Machine-learning estimates, not calculations

crystal	functional	remark	W$_{sep}$ [J/m2]
dititanium oxide (01-11)/strontium(10-10) interface	surrogate r²SCAN+rVV10	-	1.24
LaZn$_5$(0001)/yttrium scandate (110) interface	surrogate r²SCAN+rVV10	this method failed a lab check: work of separation	1.65
I-42d AgGaTe2(110) on F-43m GaSb(110)	surrogate r²SCAN+rVV10	-	1.04
pentamolybdenum trisilicide (101)/SrMg$_2$Bi$_2$(0001) interface	surrogate r²SCAN+rVV10	this method failed a lab check: work of separation	1.69
P-62m CaAgP(10-10) on P-6m2 InSe(0001)	surrogate r²SCAN+rVV10	-	0.64
thorium(111)/Nb$_3$Si$_2$(110) interface	surrogate r²SCAN+rVV10	-	3.81
P42/mnm CrO2(100) on Fm-3m AgCl(100)	surrogate r²SCAN+rVV10	this method failed a lab check: work of separation	0.81
lanthanum hexaboride (111)/lead(111) interface	surrogate r²SCAN+rVV10	-	0.91
monoclinic gallium oxide (100)/iron diarsenide (101) interface	surrogate r²SCAN+rVV10	-	0.81
hexagonal cadmium selenide (0001)A/SrMg$_2$Bi$_2$(0001) interface	surrogate r²SCAN+rVV10	-	0.7
Ni$_5$Ge$_3$(100)/hexagonal carbon(0001) interface	surrogate r²SCAN+rVV10	-	0.59
Gd$_2$BiO$_2$(001)/ScNi$_2$(110) interface	surrogate r²SCAN+rVV10	-	2.71